Estimated by a model fitted to DFT

When Nb(110) on Mo2N(001) (anti-anatase structure) is calculated with ML-r²SCAN+rVV10 (remark: this method has passed no lab check, and failed one on pairs that react), the ideal work of separation (W_sep) is 4.13 J/m2.
We ran ML-r²SCAN+rVV10 on Pnma Co2Si(001) on C2/c SnNb2O6(100) (remark: this method failed a lab check: work of separation) and found that its separation work is 1 J/m2.
We ran ML-r²SCAN+rVV10 on rhombohedral RbLuSe2(0001) deposited on cubic Rb2PtCl6(111) and found that its separation work is 0.41 J/m2.
We ran ML-r²SCAN+rVV10 on monoclinic TaSb2(001) deposited on α-Al(111) and found that its separation work is 2.58 J/m2.
When cubic Laves phase HfMo2(110) deposited on tetragonal Y2BiO2(101) is calculated with ML-r²SCAN+rVV10, the separation work is 2.57 J/m2.
When cubic NbC(100) deposited on cubic RuAl(110) is calculated with ML-r²SCAN+rVV10, the separation work is 3.16 J/m2.
When P63/m Ti3Se4(10-10) on P-3m1 Cs2PtC2(11-20) is calculated with ML-r²SCAN+rVV10 (remark: this method failed a lab check: work of separation), the separation work is 1.59 J/m2.
We ran ML-r²SCAN+rVV10 on rutile-type RuO2(110) deposited on MAX-phase Zr2InN(10-10) and found that its separation work is 2.92 J/m2.
We ran ML-r²SCAN+rVV10 on tetragonal V3B2(100) deposited on tetragonal TiAlN2(001) [rock salt (100)] and found that its separation work is 4.27 J/m2.
When marcasite-type NiSb2(101) deposited on body-centered cubic Li(100) is calculated with ML-r²SCAN+rVV10, the separation work is 1.83 J/m2.
We ran ML-r²SCAN+rVV10 on orthorhombic Y4C5(110) deposited on hexagonal Hf(10-10) and found that its separation work is 2.94 J/m2.
When cubic YPd3(110) deposited on trigonal GeO2(10-10) is calculated with ML-r²SCAN+rVV10 (remark: this method failed a lab check: work of separation), the separation work is 3.29 J/m2.
When Pm-3m ScRh3(111) on P63mc MoN(11-20) is calculated with ML-r²SCAN+rVV10, the separation work is 4.38 J/m2.
When Cmcm BaZnOS(110) on Pmmm KAuO2(001) is calculated with ML-r²SCAN+rVV10, the separation work is 0.49 J/m2.
When cubic ZrN(100) deposited on orthorhombic AlInN2(010) [wurtzite (10-10)] is calculated with ML-r²SCAN+rVV10 (remark: this method failed a lab check: work of separation), the separation work is 2.2 J/m2.
When orthorhombic V2C(111) deposited on tetragonal Mo5Ge3(110) is calculated with ML-r²SCAN+rVV10, the separation work is 4.34 J/m2.